compound  functional  band offset CBM(film) − CBM(substrate) [eV]
cubic CaS(100)/anti-K2NiF4-type Ca₄P₂O(110) heterointerface  ML-r2SCAN+rVV10 with HSE06 band edges  -0.66